Estimates, from a fitted model

Columns: ML-estimated thermal conductivity [W/(cm K)]; ML-estimated ΔH_f [eV per atom]; ML-estimated Debye temperature [K]
In₁.₀₅Cu₀.₁₂Se₂.₈₈ = 0.0121, -0.44, 170
Rb₂Zn₃Se₄ = 0.0109, -1.09, 200
TiCdSb = 0.058, -0.36, 230
Ba₀.₅₂La₀.₀₀₁F₂.₄₈ = 0.0117, -2.19, 210
MgSnP₂ = 0.078, -0.42, 350
NdSbPt = 0.0211, -1.25, 240
GeNiAs = 0.188, -0.27, 350
YHO₂ = 0.0489, -2.92, 470